Surrogate-model predictions

crystal	space group	system	theory	result
Si-I	-	Co–N complex (Co_i–N_i)	ML-estimated hybrid DFT (HSE06)	pairing energy (positive means attraction) for Co_i[+1] + N_i[-1] -> (Co_i-N_i)[0] 1.56 eV
monoclinic HfO2	-	Se–Ta complex (Se_O–Ta_Hf)	ML-estimated hybrid DFT (HSE06)	pairing energy (positive means attraction) for Se_O[+2] + Ta_Hf[+1] -> (Se_O-Ta_Hf)[+3] -0.33 eV
4H-SiC	P63mc, No. 186	B–Mg complex (B_Si–Mg_Si)	estimated hybrid DFT (HSE06)	pairing energy (positive means attraction) for neutral defects 0.89 eV
wurtzite GaN	-	As–S complex (As_Ga–S_N)	ML-predicted hybrid DFT (HSE06)	pairing energy (positive means attraction) for As_Ga[0] + S_N[+1] -> (As_Ga-S_N)[+1] 0.57 eV